Estimates for ideal, clean interfaces

1. NaI(100) grown on BaZnOS(010): ML-predicted r2SCAN+rVV10 work of separation 0.3 J/m^2
2. AlGaN2(010) [wurtzite (10-10)] grown on ferroelectric orthorhombic ZrO2(100): ML-predicted r2SCAN+rVV10 work of separation 1.77 J/m^2
3. Ni(111) grown on Ir(100): ML-predicted r2SCAN+rVV10 work of separation 5.21 J/m^2
4. TaN(10-10) [P-6m2] grown on Li2Te(110): ML-predicted r2SCAN+rVV10 (remark: this method failed a lab check: work of separation) work of separation 0.45 J/m^2
5. tetragonal MoO2(101) grown on BiGaO3(001): ML-predicted r2SCAN+rVV10 (remark: this method failed a lab check: work of separation) work of separation 1.67 J/m^2
6. Ta2Se3(10-1) grown on PdAs2(110): ML-predicted r2SCAN+rVV10 work of separation 0.61 J/m^2
7. P-6m2 WC(10-10) on Fm-3m YN(100): ML-predicted r2SCAN+rVV10 (remark: this method failed a lab check: work of separation) work of separation 1.49 J/m^2
8. K(110) grown on LaCuO2(01-12): ML-predicted r2SCAN+rVV10 (remark: this method failed a lab check: work of separation) work of separation 0.46 J/m^2
9. CoSi(100) grown on Hf2S(10-10): ML-predicted r2SCAN+rVV10 work of separation 2.66 J/m^2
10. Sr3GaN3(10-11) grown on tetragonal HfO2(101): ML-predicted r2SCAN+rVV10 work of separation 1.1 J/m^2
11. Dy(10-10) grown on SrNbO3(010): ML-predicted r2SCAN+rVV10 work of separation 2.74 J/m^2
12. Pt2Ge3(100) grown on PtAs2(110): ML-predicted r2SCAN+rVV10 (remark: this method failed a lab check: work of separation) work of separation 2.25 J/m^2
13. V3Sb(111) grown on Ni2In3(0001): ML-predicted r2SCAN+rVV10 work of separation 2.79 J/m^2
14. Fm-3m Ir(100) on Pm-3m PbTiO3(110): ML-predicted r2SCAN+rVV10 (remark: this method failed a lab check: work of separation) work of separation 2.07 J/m^2
15. Gd2BiO2(001) grown on cubic CdSe(100): ML-predicted r2SCAN+rVV10 (remark: this method failed a lab check: work of separation) work of separation 1.86 J/m^2
16. F-43m CdS(110) on I-42d MgGeAs2(001): ML-predicted r2SCAN+rVV10 work of separation 1.05 J/m^2
17. Fe4N(110) grown on Cu2HgGeS4(001): ML-predicted r2SCAN+rVV10 (remark: this method failed a lab check: work of separation) work of separation 2 J/m^2
18. Pnma NdRhO3(001) on P-62m SrP(10-10): ML-predicted r2SCAN+rVV10 work of separation 2.37 J/m^2
19. MnGa(001) grown on GeAsSe(001): ML-predicted r2SCAN+rVV10 (remark: this method failed a lab check: work of separation) work of separation 1.76 J/m^2
20. YNiSb(110) grown on HgCdTe2(100) [zincblende (110)]: ML-predicted r2SCAN+rVV10 work of separation 1.71 J/m^2
21. Fe(110) grown on Rb2TeCl6(110): ML-predicted r2SCAN+rVV10 (remark: this method failed a lab check: work of separation) work of separation 1.55 J/m^2
22. Co2FeAl(100) grown on Bi2TeO5(100): ML-predicted r2SCAN+rVV10 (remark: this method failed a lab check: work of separation) work of separation 1.48 J/m^2
23. YP(100) grown on RbSmSe2(10-14): ML-predicted r2SCAN+rVV10 (remark: this method failed a lab check: work of separation) work of separation 0.63 J/m^2
24. PbS(100) grown on As2Se3(010): ML-predicted r2SCAN+rVV10 work of separation 0.33 J/m^2
25. Zn(0001) grown on HgIn(11-20): ML-predicted r2SCAN+rVV10 work of separation 1.02 J/m^2
26. Tc(10-11) grown on MgB4(001): ML-predicted r2SCAN+rVV10 (remark: this method failed a lab check: work of separation) work of separation 4.41 J/m^2
27. ZrMo2(100) grown on ScPd3(100): ML-predicted r2SCAN+rVV10 work of separation 4.19 J/m^2
28. Pmc21 ScAlN2(100) [wurtzite (11-20)] on Fd-3m Mg2GeO4(111): ML-predicted r2SCAN+rVV10 work of separation 2.55 J/m^2
29. Ga4GeO8(001) grown on Sr3As4(110): ML-predicted r2SCAN+rVV10 work of separation 1.19 J/m^2
30. HoTl(110) grown on HfSiO4(101): ML-predicted r2SCAN+rVV10 (remark: this method failed a lab check: work of separation) work of separation 2.06 J/m^2
31. YSi(010) grown on NdCd(110): ML-predicted r2SCAN+rVV10 work of separation 1.7 J/m^2
32. BeSe(110) grown on CdP2(110): ML-predicted r2SCAN+rVV10 work of separation 0.52 J/m^2